# Values estimated by a neural network (not first-principles results)

Calculations on RbNpGa2AuS6 [No. 82] with ML-r2SCAN meta-GGA yield an average electron effective mass of 14 m_e.

Calculations on (AsH3OH)2SiF6·2H2O [No. 15] with ML-r²SCAN+rVV10 yield an average electron effective mass of 2.7 m_e.

With ML-r2SCAN meta-GGA, we obtain for KNa2AsO4 [No. 121] an average electron effective mass of 0.5 m_e.

Calculations on BaWON2 [No. 26] with ML-r2SCAN meta-GGA yield an average electron effective mass of 0.7 m_e.